Machine-learning estimates, not calculations

According to ML-estimated HSE06, the nearest-neighbour configuration of Cu at a site normally held by Si and Ge on the Zr sublattice in zircon (ZrSiO4) has a E_B (neutral) of 0.71 eV.
At the ML-HSE06 level, the nearest-neighbour configuration of a single Fe interstitial and the Mg_Hf substitutional defect in monoclinic HfO2 shows a binding energy when E_F lies at the conduction band's bottom of 0.17 eV.
According to ML-predicted HSE06, substitutional C on the Sn sublattice next to substitutional Si on the Sn sublattice in alpha-SnO has a complex binding energy, C_Sn(+2) + Si_Sn(0) → C_Sn–Si_Sn(+2) of 0.51 eV.
According to ML-estimated HSE06, the nearest-neighbour configuration of one K atom in place of a host Cd atom and the Na_Cd substitutional defect in zinc-blende CdTe has a E_B (neutral) of 0.08 eV.
According to estimated HSE06, the N_O-O_Zr complex in monoclinic ZrO2 has a binding energy (positive if they attract) (N_O(-1) + O_Zr(0) → N_O–O_Zr(-1)) of 1.14 eV.
At the ML-predicted HSE06 level, the first-neighbour pair formed by Be at a site normally held by La and the V_O defect in hexagonal La2O3 shows a binding energy of the pair in charge state +2 of 0.83 eV.
At the ML-HSE06 level, Cl on Ge's site next to Te on Ge's site in germanium shows a binding energy for Cl_Ge(-1) + Te_Ge(+2) + 2 e⁻ → Cl_Ge–Te_Ge(-1) of 1.97 eV.
According to surrogate HSE06, calcium at a silicon site beside beryllium at a silicon site in low quartz (SiO2) has a binding energy (positive if they attract) (Be_Si(0) + Ca_Si(0) → Be_Si–Ca_Si(0)) of 3.33 eV.